crystal	space group	method	E_coh with spin-orbit coupling [eV per atom]
NaAgSnO4	C2/m, no. 12	ML-r²SCAN	3.79